Surrogate-model predictions (not first-principles results).

Formula & Space group & Method & Vibrational Helmholtz free energy at 100 K [meV atom⁻¹] \\
\hline
MgAg₂Si₂ & Cmcm, no. 63 & ML-r2SCAN meta-GGA & 29.1 \\